Estimates, from a fitted model

The room-temperature ML-estimated melting temperature of Cs4Gd6Si3Pt2I18 is 950 kelvin.

The ML-estimated melting temperature of Sn6Os2In has a value of 1277 kelvin.